Surrogate-model predictions

A nearest-neighbor F_N–S_N pair in wurtzite GaN was studied in ML-HSE06 (remark: shallow levels aren't counted), where its transition level (+/3+) above E_v equals 1.94 eV.